Output of a DFT surrogate (not calculations)

Calculations on amorphous Nb0.6Si0.4O2.3 on GaN with ML-r2SCAN with hybrid band edges (remark: a learned potential made the glass; this method failed a lab check) yield an electron barrier of 1.2 eV.